Estimated by a model fitted to DFT

| Compound | Functional | Ideal work of separation [J m-2] |
|---|---|---|
| AlGaAs$_2$ (001) [P$\bar{4}$m2] [zincblende (100)] with a K$_2$Se (110) [Fm$\bar{3}$m] overlayer | estimated r2SCAN+rVV10 | 0.7 |